Estimates, from a fitted model

For each compound: ML-estimated Debye temperature [K]; ML-estimated compression modulus [GPa]; ML-estimated enthalpy of formation [eV atom⁻¹]
PrOs1.94Si1.06C: 325 187 -0.51
TaGeSe2: 219 70 -0.76
La3Ge6B4Pd16: 264 141 -0.66
NbFe0.3V1.7: 358 190 -0.07
TmGe3Ir: 272 123 -0.67
FOTi [P21/m]: 507 111 -3.38
Al0.38Ga0.62Sb: 279 58 -0.25
CaNi2Sb2: 255 80 -0.57